Surrogate-model predictions

ML-estimated HSE06 predicts that the 1NN complex of In occupying one Hf site with the La-on-Hf substitution in monoclinic HfO2 (remark: shallow levels aren't counted) has a transition level for 0/-2 relative to the VBM of 1.31 eV.